Estimates from a network trained on simulations (not first-principles results).

Task: estimate the ML-r2SCAN+rVV10 with HSE06 band edges result for the CuSe2(101) (Pnnm)/InSb(100) (F-43m) interface (remark: this method failed a lab check).
Answer: Φ_Bn 0.15 eV